Estimates from a network trained on simulations for materials that may not exist (not calculations)

Calculations on ZnPdF₆(01-12) on top of indium nitride (10-10) with ML-r²SCAN+rVV10 with HSE06 band edges yield a VBO (ZnPdF₆ relative to InN) of -2.38 eV.
Calculations on an amorphous SiO₂/HfO₂ stack with an oxide layer whose cations are 75% cerium and 25% scandium with ML-r2SCAN meta-GGA (remark: a learned potential made the glass; this method failed a lab check; the HfO2 is largely crystalline) yield a change in threshold voltage of -0.438 V.